InAs<sub>0.25</sub>P<sub>0.75</sub>–In<sub>0.3125</sub>Ga<sub>0.6875</sub>As<sub>0.25</sub>Sb<sub>0.75</sub> heterointerface grown on InAs(110) by ML-HSE06 with spin–orbit coupling (remark: this method failed a lab check) => barrier height for electrons going from InAs<sub>0.25</sub>P<sub>0.75</sub> to In<sub>0.3125</sub>Ga<sub>0.6875</sub>As<sub>0.25</sub>Sb<sub>0.75</sub> 0.36 eV
Al<sub>0.6875</sub>Ga<sub>0.3125</sub>N–In<sub>0.125</sub>Ga<sub>0.875</sub>N heterointerface grown on Al<sub>0.8125</sub>Ga<sub>0.1875</sub>N(0001) by ML-HSE06 with spin–orbit coupling (remark: this method failed a lab check) => barrier height for electrons going from Al<sub>0.6875</sub>Ga<sub>0.3125</sub>N to In<sub>0.125</sub>Ga<sub>0.875</sub>N -1.26 eV
In<sub>0.625</sub>Al<sub>0.375</sub>As<sub>0.25</sub>P<sub>0.75</sub>–Al<sub>0.1875</sub>Ga<sub>0.8125</sub>As heterointerface grown on InP(001) by ML-HSE06 with spin–orbit coupling (remark: this method failed a lab check) => barrier height for electrons going from In<sub>0.625</sub>Al<sub>0.375</sub>As<sub>0.25</sub>P<sub>0.75</sub> to Al<sub>0.1875</sub>Ga<sub>0.8125</sub>As -0.30 eV
GaAs<sub>0.5</sub>P<sub>0.4375</sub>Sb<sub>0.0625</sub>–Al<sub>0.1875</sub>Ga<sub>0.8125</sub>As<sub>0.0625</sub>Sb<sub>0.9375</sub> heterointerface grown on GaAs(110) by ML-HSE06 with spin–orbit coupling (remark: this method failed a lab check) => barrier height for electrons going from GaAs<sub>0.5</sub>P<sub>0.4375</sub>Sb<sub>0.0625</sub> to Al<sub>0.1875</sub>Ga<sub>0.8125</sub>As<sub>0.0625</sub>Sb<sub>0.9375</sub> -0.14 eV
In0.75Al0.25As0.5P0.5/In0.9375Ga0.0625As0.8125P0.1875 on InAs(110) by ML-HSE06 with spin–orbit coupling (remark: this method failed a lab check) => barrier height for electrons going from In<sub>0.75</sub>Al<sub>0.25</sub>As<sub>0.5</sub>P<sub>0.5</sub> to In<sub>0.9375</sub>Ga<sub>0.0625</sub>As<sub>0.8125</sub>P<sub>0.1875</sub> -0.32 eV
Hg<sub>0.25</sub>Zn<sub>0.75</sub>Se–GaSb heterointerface grown on GaAs(110) by ML-HSE06 with spin–orbit coupling (remark: this method failed a lab check) => barrier height for electrons going from Hg<sub>0.25</sub>Zn<sub>0.75</sub>Se to GaSb 0.32 eV
Si0.6875Ge0.3125/ZnSe0.875Te0.125 on GaAs(001) by ML-HSE06 with spin–orbit coupling (remark: this method failed a lab check) => barrier height for electrons going from Si<sub>0.6875</sub>Ge<sub>0.3125</sub> to ZnSe<sub>0.875</sub>Te<sub>0.125</sub> 0.41 eV
In<sub>0.5625</sub>Ga<sub>0.4375</sub>As–InAs heterointerface grown on GaAs(001) by ML-HSE06 with spin–orbit coupling (remark: this method failed a lab check) => barrier height for electrons going from In<sub>0.5625</sub>Ga<sub>0.4375</sub>As to InAs -0.20 eV
In<sub>0.25</sub>Ga<sub>0.75</sub>As<sub>0.3125</sub>P<sub>0.6875</sub>–In<sub>0.1875</sub>Al<sub>0.8125</sub>As heterointerface grown on GaAs(001) by ML-HSE06 with spin–orbit coupling (remark: this method failed a lab check) => barrier height for electrons going from In<sub>0.25</sub>Ga<sub>0.75</sub>As<sub>0.3125</sub>P<sub>0.6875</sub> to In<sub>0.1875</sub>Al<sub>0.8125</sub>As 0.02 eV
Ge–In<sub>0.125</sub>Al<sub>0.5</sub>Ga<sub>0.375</sub>As heterointerface grown on In<sub>0.625</sub>Ga<sub>0.375</sub>As(001) by ML-HSE06 with spin–orbit coupling (remark: this method failed a lab check) => barrier height for electrons going from Ge to In<sub>0.125</sub>Al<sub>0.5</sub>Ga<sub>0.375</sub>As 0.48 eV
Al<sub>0.5625</sub>Ga<sub>0.4375</sub>As<sub>0.625</sub>Sb<sub>0.375</sub>–In<sub>0.25</sub>Al<sub>0.75</sub>As heterointerface grown on InP(110) by ML-HSE06 with spin–orbit coupling (remark: this method failed a lab check) => barrier height for electrons going from Al<sub>0.5625</sub>Ga<sub>0.4375</sub>As<sub>0.625</sub>Sb<sub>0.375</sub> to In<sub>0.25</sub>Al<sub>0.75</sub>As -0.13 eV
In<sub>0.6875</sub>Ga<sub>0.3125</sub>As<sub>0.25</sub>P<sub>0.75</sub>–In<sub>0.75</sub>Ga<sub>0.25</sub>As<sub>0.875</sub>P<sub>0.125</sub> heterointerface grown on ZnSe<sub>0.75</sub>Te<sub>0.25</sub>(110) by ML-HSE06 with spin–orbit coupling (remark: this method failed a lab check) => barrier height for electrons going from In<sub>0.6875</sub>Ga<sub>0.3125</sub>As<sub>0.25</sub>P<sub>0.75</sub> to In<sub>0.75</sub>Ga<sub>0.25</sub>As<sub>0.875</sub>P<sub>0.125</sub> -0.27 eV
ZnS<sub>0.3125</sub>Te<sub>0.6875</sub>–Hg<sub>0.4375</sub>Zn<sub>0.5625</sub>S heterointerface grown on GaAs(001) by ML-HSE06 with spin–orbit coupling (remark: this method failed a lab check) => barrier height for electrons going from ZnS<sub>0.3125</sub>Te<sub>0.6875</sub> to Hg<sub>0.4375</sub>Zn<sub>0.5625</sub>S -1.14 eV
In<sub>0.5625</sub>Ga<sub>0.4375</sub>As<sub>0.3125</sub>P<sub>0.6875</sub>–GaAs heterointerface grown on GaAs(110) by ML-HSE06 with spin–orbit coupling (remark: this method failed a lab check) => barrier height for electrons going from In<sub>0.5625</sub>Ga<sub>0.4375</sub>As<sub>0.3125</sub>P<sub>0.6875</sub> to GaAs 0.01 eV
In<sub>0.25</sub>Ga<sub>0.75</sub>Sb–Al<sub>0.0625</sub>Ga<sub>0.9375</sub>As<sub>0.875</sub>P<sub>0.125</sub> heterointerface grown on InP(110) by ML-HSE06 with spin–orbit coupling (remark: this method failed a lab check) => barrier height for electrons going from In<sub>0.25</sub>Ga<sub>0.75</sub>Sb to Al<sub>0.0625</sub>Ga<sub>0.9375</sub>As<sub>0.875</sub>P<sub>0.125</sub> -0.37 eV
In<sub>0.375</sub>Ga<sub>0.625</sub>Sb–In<sub>0.6875</sub>Ga<sub>0.3125</sub>As<sub>0.4375</sub>Sb<sub>0.5625</sub> heterointerface grown on In<sub>0.75</sub>Al<sub>0.25</sub>As(110) by ML-HSE06 with spin–orbit coupling (remark: this method failed a lab check) => barrier height for electrons going from In<sub>0.375</sub>Ga<sub>0.625</sub>Sb to In<sub>0.6875</sub>Ga<sub>0.3125</sub>As<sub>0.4375</sub>Sb<sub>0.5625</sub> -0.32 eV
GaAs<sub>0.5</sub>Sb<sub>0.5</sub>–GaAs<sub>0.6875</sub>P<sub>0.3125</sub> heterointerface grown on Ge(110) by ML-HSE06 with spin–orbit coupling (remark: this method failed a lab check) => barrier height for electrons going from GaAs<sub>0.5</sub>Sb<sub>0.5</sub> to GaAs<sub>0.6875</sub>P<sub>0.3125</sub> 0.08 eV
Al<sub>0.1875</sub>Ga<sub>0.8125</sub>As<sub>0.875</sub>P<sub>0.125</sub>–In<sub>0.5</sub>Al<sub>0.5</sub>As heterointerface grown on GaP(001) by ML-HSE06 with spin–orbit coupling (remark: this method failed a lab check) => barrier height for electrons going from Al<sub>0.1875</sub>Ga<sub>0.8125</sub>As<sub>0.875</sub>P<sub>0.125</sub> to In<sub>0.5</sub>Al<sub>0.5</sub>As -0.38 eV
In0.4375Ga0.5625As0.9375Sb0.0625/InP on GaSb(110) by ML-HSE06 with spin–orbit coupling (remark: this method failed a lab check) => barrier height for electrons going from In<sub>0.4375</sub>Ga<sub>0.5625</sub>As<sub>0.9375</sub>Sb<sub>0.0625</sub> to InP 0.37 eV
AlAs<sub>0.5625</sub>P<sub>0.4375</sub>–In<sub>0.3125</sub>Al<sub>0.6875</sub>As<sub>0.375</sub>P<sub>0.625</sub> heterointerface grown on GaAs(001) by ML-HSE06 with spin–orbit coupling (remark: this method failed a lab check) => barrier height for electrons going from AlAs<sub>0.5625</sub>P<sub>0.4375</sub> to In<sub>0.3125</sub>Al<sub>0.6875</sub>As<sub>0.375</sub>P<sub>0.625</sub> 0.19 eV
In<sub>0.75</sub>Ga<sub>0.25</sub>As<sub>0.9375</sub>P<sub>0.0625</sub>–InAs heterointerface grown on AlAs<sub>0.25</sub>Sb<sub>0.75</sub>(001) by ML-HSE06 with spin–orbit coupling (remark: this method failed a lab check) => barrier height for electrons going from In<sub>0.75</sub>Ga<sub>0.25</sub>As<sub>0.9375</sub>P<sub>0.0625</sub> to InAs -0.05 eV
InAs<sub>0.875</sub>Sb<sub>0.125</sub>–GaP heterointerface grown on InP(001) by ML-HSE06 with spin–orbit coupling (remark: this method failed a lab check) => barrier height for electrons going from InAs<sub>0.875</sub>Sb<sub>0.125</sub> to GaP 0.48 eV
GaP–In<sub>0.1875</sub>Al<sub>0.125</sub>Ga<sub>0.6875</sub>As<sub>0.0625</sub>P<sub>0.9375</sub> heterointerface grown on GaAs(001) by ML-HSE06 with spin–orbit coupling (remark: this method failed a lab check) => barrier height for electrons going from GaP to In<sub>0.1875</sub>Al<sub>0.125</sub>Ga<sub>0.6875</sub>As<sub>0.0625</sub>P<sub>0.9375</sub> 0.17 eV
GaAs<sub>0.25</sub>Sb<sub>0.75</sub>–Ge<sub>0.96875</sub>Sn<sub>0.03125</sub> heterointerface grown on GaAs(110) by ML-HSE06 with spin–orbit coupling (remark: this method failed a lab check) => barrier height for electrons going from GaAs<sub>0.25</sub>Sb<sub>0.75</sub> to Ge<sub>0.96875</sub>Sn<sub>0.03125</sub> -0.01 eV